These calculated values have been blurred a little, so none is exact

HfZrO4 in Pc, vacant Zr site beside Ta substituting for Hf, an ordered alloy
functional: approximate HSE06
remark: the host may rearrange around Ta_Hf–v_Zr(0); Ta_Hf–v_Zr can rearrange into a lower defect; v_Zr(0) can rearrange into a lower defect; the host may rearrange around v_Zr(0); v_Zr can rearrange into a lower defect
binding energy of the neutral pair: 4.34 eV

β-Ga2O3, Be on Ga's site next to Li on Ga's site
functional: approximate HSE06
transition level below conduction band (0/-1): 3.16 eV